Estimates, from a fitted model

# ML-estimated highest optical phonon frequency [cm-1]; ML-estimated shear modulus [GPa]
CsCo₂Br₅, 250 6.7
Cs₃PO₈, 1100 9.1
CsYSe₂, 190 23.2
PrN₂, 1200 70
Cs₂F₆NaSc₀.₉₆Ti₀.₀₄, 500 21.4
NaGe₂As₂, 280 21.0
MgCr₁.₉₈B₀.₀₂Se₄, 330 27.6
MnPO₃, 1100 41.7
double perovskite Ba₂LiIO₆, 710 48.4
ScB₆, 1300 84
H₄OPRb, 2800 6.5
ZnSr₂O₄, 630 47.2
ordered Sn₀.₅Ge₀.₅O₂, 850 113
C₀.₀₅N₀.₉₅Ti, 610 196
AlGeS, 450 22.9
Te₂RuO₆ (Pca2₁, #29), 810 27.1
KCdCBrO₃ (P-6m2, #187), 1400 18.1
HgIr₀.₂Pt₀.₈O₃, 660 42.1
Cu₃Ge₀.₆Sn₀.₄, 230 46.9
SrIr₀.₉Pt₀.₁Se₃, 230 20.8
Sr₆RuO₈, 520 55
Rb₂PtCl₄, 330 7.4
Er₂Pb₂O₇, 680 75
TcOCl4, 830 5.7
Li₂RbRhF₆, 630 24.7
Er₂Sb, 170 39.0
Na₂HfZrF, 330 26.3
CuRh₄, 240 115
KRhPt2, 250 43.1
AsCoS₃, 430 22.3
SrCeSi₃N₆, 1100 96
AgAsF₆, 700 7.1